Estimated by a model fitted to DFT

wurtzite-derived Mg₂PN₃(100)/orthorhombic Si₂N₂O(100) interface by estimated r2SCAN+rVV10 => work of separation 0.9 J/m²
Pm-3m HfIr3(100) on Pm-3m YMg(100) by estimated r2SCAN+rVV10 => work of separation 4.8 J/m²
P63/mmc Re(0001) on P21/c Pd7Se2(001) by estimated r2SCAN+rVV10 => work of separation 3.4 J/m²
cubic PtSn₂(110)/fcc Pt(100) interface by estimated r2SCAN+rVV10 => work of separation 3.2 J/m²
rock-salt LaBi(100)/hexagonal TiB₂(101̄2) interface by estimated r2SCAN+rVV10 => work of separation 1.9 J/m²
tetragonal Zr₂Si(101)/CsCl-type ThTe(110) interface by estimated r2SCAN+rVV10 => work of separation 2.2 J/m²
cubic LaRu₂(110)/MAX-phase Ti₂AlN(0001) interface by estimated r2SCAN+rVV10 => work of separation 4.5 J/m²
PbFCl-type BaHCl(001)/δ-ZnCl₂(010) interface by estimated r2SCAN+rVV10 => work of separation 0.6 J/m²
I4/mcm Ir3Si(001) on P4/nmm ZrS(001) by estimated r2SCAN+rVV10 => work of separation 3.6 J/m²
fluorite CaF₂(111)/monoclinic MgV₂O₆(001) interface by estimated r2SCAN+rVV10 => work of separation 0.5 J/m²
Pnma PtGe(001) on I4/mmm Pa(110) by estimated r2SCAN+rVV10 => work of separation 3.5 J/m²
P6/mmm VB2(10-12) on R-3c InF3(01-12) by estimated r2SCAN+rVV10 (remark: this method failed a lab check: work of separation) => work of separation 2 J/m²
cubic TbHg(110)/cubic YIr₂(110) interface by estimated r2SCAN+rVV10 => work of separation 3.6 J/m²
cubic ZrRh₃(100)/cubic TaIr₃(100) interface by estimated r2SCAN+rVV10 => work of separation 7.4 J/m²
delafossite PtCoO₂(0001)/α-Pt₂Si(100) interface by estimated r2SCAN+rVV10 => work of separation 4.7 J/m²
cubic Th₃P₄(110)/cubic GeTe(100) interface by estimated r2SCAN+rVV10 => work of separation 1 J/m²